Machine-learning estimates, not calculations

Within surrogate r2SCAN+rVV10, fcc Cu(111) with a CsCl-type PrCd(111) overlayer is found to have an interfacial work of separation of 2.34 J m-2.